Please note that all values here are machine-learned estimates of the indicated method's results, not actual calculations or measurements. Some random noise has been added.

The ML-predicted HSE06 prediction for the binding energy (positive if they attract) (between neutral defects) of B on Ge's site next to Ta on Ge's site in zinc-blende SiGe (F-43m, an ordered alloy) is about 1.1 eV.
The ML-predicted HSE06 result for the trapping energy (energy released when the neutral cluster binds one more neutral interstitial) of one Cu atom in an interstitial position held at a complex of one vacancy and three Ge on adjoining lattice sites in diamond cubic Si (Fd-3m) is about 3.49 eV.
In ML-predicted HSE06, the interstitial detachment energy (cost of moving the added interstitial far from the cluster, all species neutral) associated with Ru at an interstitial site trapped by a cluster of three S substituted next to a vacancy in α-germanium is 2.2 eV.
For the incremental interstitial binding energy for a dopant-vacancy complex of composition Bi4V in α-Ge after capturing a single Pt interstitial (remark: all defects neutral), the ML-predicted HSE06 value is 0.78 eV.
Q: What is the ML-predicted HSE06 overall cluster binding energy (all species neutral, positive when more stable than the fully separated parts) for a vacant site bordered by two Se and two Bi in substitutional positions in diamond cubic Si? A: 9.11 eV.
Entry for Wᵢ–B_{Ge} in Ge: ML-predicted HSE06 binding energy Eb for neutral pair from neutral constituents (positive means attraction) = 1.7 eV.
The ML-predicted HSE06 trap binding energy (last interstitial only, all species neutral, positive if trapped) for the Ag_i defect attached to the dopant-decorated vacancy NV in Si is 4.5 eV.
With exchange and correlation described by ML-predicted HSE06, the association energy (neutral defects, positive = bound) for a complex of an aluminum-on-germanium substitution and an interstitial fluorine atom in zinc-blende SiGe (F-43m, ordered mixed crystal) is about 1.1 eV.
Entry for In on Ge's site next to interstitial Li in zinc-blende SiGe (F-43m, an ordered alloy): ML-predicted HSE06 binding energy (positive if they attract) (between neutral defects) = 1.5 eV.
For the (Agᵢ + Taᵢ) complex in diamond cubic Si (Fd3̄m), ML-predicted HSE06 gives the association energy (neutral defects, > 0 is attractive) as 0.69 eV.
The predicted binding energy of the complex (energy released on pairing) for neutral pair from neutral constituents for a defect pair of the Au interstitial and the S interstitial in Si, using ML-predicted HSE06, is about 0.82 eV.
ML-predicted HSE06 puts the binding energy (positive if they attract) (between neutral defects) for the H–Fe complex (H_i–Fe_Si) in zinc-blende Si0.5Ge0.5 (ordered alloy phase) at 2.36 eV.
For Cr on Ge's site next to Ga on Ge's site in diamond-cubic Ge (Fd-3m), the ML-predicted HSE06 binding energy of the complex (> 0 is attractive) for neutral defects is -0.07 eV.
The ML-predicted HSE06 result for the interstitial detachment energy (cost of moving the added interstitial far from the cluster, all species neutral) of the Fe interstitial added to a vacancy whose nearest neighbours include four Mg in diamond cubic silicon is about 2.48 eV.
